# Neural-network predictions for materials that may not exist

At the ML-DFT (r2SCAN) level, the (111) surface of SrZn$_2$Ni in No. 63 shows a WF of 3.14 eV.